Rough figures, taken from calculations and perturbed at random

## HfZrO4 [Pc], Al on Hf's site next to N on O's site, an ordered alloy
approximate HSE06 hybrid DFT results
remark: Al_Hf–N_O(+4) has rearranged away from the named sites
E(4+/3+) - E_VBM: 1.39 eV

## monoclinic HfO₂ [P2₁/c], (Ta_Hf–Hᵢ) defect complex
approximate HSE06 hybrid DFT results
binding energy Eb (Ta_Hf¹⁺ + Hᵢ¹⁺ -> (Ta_Hf-Hᵢ)²⁺, energy cost of separating the pair): 0.09 eV